Predictions of a model fitted to DFT for possibly hypothetical materials (not simulated directly)

According to ML-r²SCAN+rVV10, SnAlGaTe(010) surface (space group Cc) has an ionization energy of 4.81 eV.
At the ML-r²SCAN level, La2ZrMn3 (space group P4/mmm) shows a plasma frequency of 3.38 eV.